formula & symmetry & method & remark & result \\
\hline
BaCu3 & P63/mmc & ML-r2SCAN & - & formation energy per atom 0.01 eV per atom \\
Ti2GaC(0001) contact on monoclinic ZrO2(110), lattice match 2 & - & ML-r²SCAN+rVV10 with HSE06 band edges & this method failed a lab check & n-type SBH 0.61 eV \\
FeGe on 6H-SiC(0001) & - & ML-r2SCAN & - & specific interface energy γ_i 2.24 J m⁻² \\
NdCdO3 & Pbcm & ML-r2SCAN & - & bulk elastic modulus 122 GPa \\
Cs2CdNiF6 & Pnma & ML-r²SCAN+U & - & CBM effective mass 0.64 mₑ \\
Li3MnSbO6 & C2 & ML-r²SCAN+U & - & formation energy per atom -2.07 eV per atom \\
TiAl3(001) contact on V2O5(001) & - & ML-r²SCAN+rVV10 with HSE06 band edges & this method failed a lab check & n-type SBH 0.21 eV \\
LaBiS & R-3c & ML-r²SCAN+rVV10 & - & estimated VBM–CBM gap 0.00 eV \\